Estimates, from a fitted model

For each compound: ML-estimated average volume per atom [Å^3]; ML-estimated T_m [kelvins]
BaBr2Li2O7 | 14.83 810
Bi5O12Tb3 | 16.03 1500
AsCuLiSe3 | 21.9 740
CsNb0.87Sb0.13O3 | 17.91 1300
Fe15La3O37Ti5 | 11.03 1700
H2N2NdO6 | 11.61 720
Cl5FeN2S2Se | 24.5 380
Al2O6SnSr | 11.37 2000